Estimated by a model fitted to DFT

When P-62m Pd2Ge(10-10) on Cmcm ScSi(010) is calculated with ML-predicted r2SCAN+rVV10, the work of separation is 2.9 J/m². We ran ML-predicted r2SCAN+rVV10 on Au(111) [Fm-3m]/NdSb(100) [Fm-3m] and found that its work of separation is 1.6 J/m². When K(110) on a rutile-structured IrO2(100) substrate is calculated with ML-predicted r2SCAN+rVV10 (remark: this method has passed no lab check, and failed one on pairs that react), the work of separation is 2.2 J/m². When P(010) [Cmce]/IrSb3(110) [Im-3] is calculated with ML-predicted r2SCAN+rVV10, the work of separation is 1.1 J/m². We ran ML-predicted r2SCAN+rVV10 on P4mm BaTiO3(100) on F-43m AlAs(110) and found that its work of separation is 1 J/m². We ran ML-predicted r2SCAN+rVV10 on Sr3SnO(100) [Pm-3m]/Co(111) [Fm-3m] and found that its work of separation is 2 J/m². When R-3m PdCoO2(01-15) on I23 Bi12GeO20(100) is calculated with ML-predicted r2SCAN+rVV10 (remark: this method failed a lab check: work of separation), the work of separation is 1.5 J/m². We ran ML-predicted r2SCAN+rVV10 on Tb(0001) [P63/mmc]/LiPd(10-10) [P-6m2] and found that its work of separation is 3.3 J/m². When LaCuO3(10-14) [R-3c]/RbLaSe2(10-14) [R-3m] is calculated with ML-predicted r2SCAN+rVV10 (remark: this method failed a lab check: work of separation), the work of separation is 1 J/m². When Cu(100) [Fm-3m]/ZnGeN2(010) [Pna21] is calculated with ML-predicted r2SCAN+rVV10 (remark: this method failed a lab check: work of separation), the work of separation is 2.1 J/m². When Cu(110) [Fm-3m]/VH2(111) [Fm-3m] is calculated with ML-predicted r2SCAN+rVV10, the work of separation is 2.4 J/m². When NbAu2(11-20) [P6/mmm]/BaCl2(001) [Pnma] is calculated with ML-predicted r2SCAN+rVV10 (remark: this method failed a lab check: work of separation), the work of separation is 0.8 J/m².